Machine-learning estimates, not calculations

Formula  Method  Remark  Ideal work of separation [J m⁻²]
film of BaPdS₂(110) [Cmcm] on CuGaSe₂(101) [I4̄2d]  ML-predicted r²SCAN+rVV10  -  0.56
Fm-3m ZrB12(110) on P43212 ZnP2(001)  ML-predicted r²SCAN+rVV10  this method failed a lab check: work of separation  1.82
film of Ir(111) [Fm3̄m] on SrGa₄(101) [I4/mmm]  ML-predicted r²SCAN+rVV10  -  3.74
film of V(100) [Im3̄m] on MgS(100) [Fm3̄m]  ML-predicted r²SCAN+rVV10  this method failed a lab check: work of separation  1.46
film of K₃AuO(100) [Pm3̄m] on CaMoO₄(001) [I4₁/a]  ML-predicted r²SCAN+rVV10  -  0.42
film of Mg₃Sb₂(101̄1) [P3̄m1] on CaMg₂As₂(101̄1) [P3̄m1]  ML-predicted r²SCAN+rVV10  -  1.26
interface between Pt₃Sn(111) and CaO(110)  ML-predicted r²SCAN+rVV10  this method failed a lab check: a work of adhesion's change between two substrates  1.88
interface between CuPd(110) and TaSi₂(0001)  ML-predicted r²SCAN+rVV10  this method has passed no lab check, and failed one on pairs that react  4.04
film of Cd₂GeAs₄(100) [Pnma] on UO₂F₂(0001) [R3̄m]  ML-predicted r²SCAN+rVV10  -  0.37
film of Ti₅Al₂C₃(0001) [R3̄m] on BaAu₂O₄(100) [I4₁/a]  ML-predicted r²SCAN+rVV10  this method failed a lab check: work of separation  6.63
film of Ta(111) [Im3̄m] on Ga₂Te₅(100) [I4/m]  ML-predicted r²SCAN+rVV10  this method failed a lab check: work of separation  3.28
film of RuSb₂(110) [Pnnm] on KCuO₂(010) [Cmcm]  ML-predicted r²SCAN+rVV10  -  0.38
film of SrF₂(111) [Fm3̄m] on Cs₂PbCl₆(111) [Fm3̄m]  ML-predicted r²SCAN+rVV10  -  0.33
Cmc21 MoP2(010) on C2/c CaAl4O7(110)  ML-predicted r²SCAN+rVV10  this method failed a lab check: work of separation  1.16
I4/mcm Ta2B(001) on P6/mmm YbSi2(11-21)  ML-predicted r²SCAN+rVV10  -  3.59
interface between Fe(110) and Zr-terminated CaZrO₃(010)  ML-predicted r²SCAN+rVV10  this method failed a lab check: a work of adhesion's change between two substrates  1.74